compound, space group, case, theory, remark, result
Ni2Hf9KS14, I4/mmm, -, ML-r2SCAN+rVV10, -, shear modulus of elasticity 40.3 GPa
Ca3AuGe3, Pmmn, -, ML-r²SCAN, -, unscreened plasma frequency 2.65 eV
FeSrSi2O6, C2/c, -, ML-HSE, -, estimated energy band gap 3.57 eV
Al4GeO8, C2/m, interstitial H, "an ML model of the study of a defect (r2SCAN, against HSE06's band edges, with one trapped carrier's self-interaction removed)", further charges may be stable, mid-gap defect formation energy in the most favourable chemical-potential limit 0.83 eV